| crystal | symmetry | functional | transverse sound speed [km/s] |
|---|---|---|---|
| P3 Se5 Sr8 | R-3m | ML-r2SCAN+rVV10 | 2.64 |
| K1 P1 S1 | Pca21 | ML-DFT-r2SCAN | 2.21 |
| Au1 Cu5 Sn1 | P4/mmm | ML-DFT-r2SCAN | 1.72 |
| B8 Ca2 H2 O15 | P-1 | ML-DFT-r2SCAN | 3.80 |
| Sc3Sn2TaN6 | C2/m | ML-DFT-r2SCAN | 3.70 |
| Ba2 Rh4 Sb3 Sc1 | P-4m2 | ML-DFT-r2SCAN | 2.08 |
| Co2 In4 Sr3 | C2/m | ML-DFT-r2SCAN | 2.00 |
| magnesium titanate (MgTiO3) | R3c | ML-r2SCAN+U | 4.89 |